Estimated by a model fitted to DFT

ML-HSE06 gives tellurium at an oxygen site next to a beryllium interstitial in cuprite Cu2O a binding energy with the Fermi level at the conduction band's bottom of 0.28 eV.

ML-predicted HSE06 predicts that the Al-on-Hf substitution immediately neighbouring one N atom in an interstitial position in monoclinic HfO2 (P21/c) has a binding energy (positive if they attract) (Al_Hf(-1) + N_i(+3) → Al_Hf–N_i(+2)) of 2.76 eV.

ML-predicted HSE06 gives the Zr_Mg-C_i complex in MgO (Fm-3m) a binding energy of the complex formed via Zr_Mg(+2) + C_i(+3) → Zr_Mg–C_i(+5) of -2.46 eV.

ML-HSE06 predicts that Be on C's site next to interstitial Na in 3C-SiC (F-43m) has a binding energy (positive if they attract) (Be_C(0) + Na_i(+1) → Be_C–Na_i(+1)) of 0.79 eV.

ML-predicted HSE06 predicts that Re on Ga's site next to a vacancy of O in monoclinic Ga2O3 has a defect-pair binding energy for Re_Ga(+1) + v_O(+2) → Re_Ga–v_O(+3) of -0.67 eV.

estimated HSE06 gives Sc on the Zr site next to a V_Zr vacancy in monoclinic ZrO2 (P21/c) a binding energy (positive if they attract) (Sc_Zr(-1) + v_Zr(0) → Sc_Zr–v_Zr(-1)) of 0.22 eV.

estimated HSE06 gives a La atom occupying an Al site beside an As_N substitution in wurtzite AlN an energy released by the reaction As_N(+1) + La_Al(0) → As_N–La_Al(+1) of 0.36 eV.

ML-HSE06 predicts that Fe in place of one Ga atom next to Re at a Ga site in wurtzite GaN has an energy gain upon Fe_Ga(0) + Re_Ga(+2) → Fe_Ga–Re_Ga(+2) of 0.09 eV.

ML-estimated HSE06 predicts that a nearest-neighbor pair of Y on the In site and substitutional Y on the In sublattice in zinc-blende InP (F-43m) has a binding energy (positive if they attract) (between neutral defects) of -0.07 eV.

surrogate HSE06 gives the 1NN complex of an interstitial Cl atom with one F atom in an interstitial position in fluorite CaF2 a binding energy (positive if they attract) (Cl_i(0) + F_i(-1) → Cl_i–F_i(-1)) of 0.3 eV.

ML-predicted HSE06 predicts that arsenic substituting for silicon next to a manganese atom at an interstitial site in zinc-blende SiGe (an ordered alloy) has a binding energy, neutral complex from neutral partners of 0.34 eV.

ML-HSE06 predicts that the W-on-Al substitution immediately neighbouring the Ca-on-La substitution in rhombohedral perovskite LaAlO3 has a fixed-charge binding energy (q = +2) of 0.58 eV.

ML-estimated HSE06 gives the Cu_Hf-F_i pair in HfZrO4 (Pc) (an ordered alloy) a binding energy (positive if they attract) (Cu_Hf(0) + F_i(0) → Cu_Hf–F_i(0)) of 1.34 eV.

estimated HSE06 hybrid DFT gives a substitutional Ge atom adjacent to a vanadium interstitial defect in diamond cubic elemental silicon (No. 227) a binding energy (positive if they attract) (Ge_Si(0) + vanadium_i(+2) → Ge_Si–vanadium_i(+2)) of 0.01 eV.

surrogate HSE06 gives the H_i defect and a single Na atom replacing B side by side in cubic BN a binding energy when E_F lies at mid-gap of 3.75 eV.

estimated HSE06 gives the Si-on-Al substitution and Fe occupying one Al site on neighbouring sites in alpha-Al2O3 (R-3c) a neutral-state association energy of 4.03 eV.